In place of calculations or measurements, all entries below give a machine-learned model's estimate of what the named method would yield. Some random noise has been added.

For an extra Ru atom between lattice sites captured by a single Zn vacancy in zinc-blende ZnSe (remark: all defects neutral), the surrogate HSE06 binding energy is 3.49 eV.
Entry for the Ta interstitial sitting between the amorphous AlLaO3 film and the Ge(001) surface (remark: an idealized interface; a learned potential made the glass): surrogate r2SCAN dopant segregation energy (best interface site relative to the semiconductor interior, negative if the interface is preferred) = -5.3 eV.
For a film of Ru(0001) on ZrC(110) (rock salt structure) with 4.8e14 C atoms per square centimetre at the interface (remark: not checked against measurements), the surrogate r2SCAN relaxed work of adhesion is about 3.4 J/m².
The value we adopt for the surrogate HSE06 defect-pair binding energy of a pair of adjacent defects in SiGe comprising Cd on the Ge sublattice and a single Be atom replacing Ge (remark: all defects neutral) is 0.7 eV.
For a system consisting of the Bi(0001)-on-Al2O3(0001) (corundum structure) interface carrying 1.71 ML of H (remark: not checked against measurements), the surrogate r2SCAN work of separation (relaxed separated slabs minus the joined interface, per unit area, with the impurity on its preferred side) is about 0.2 J/m².
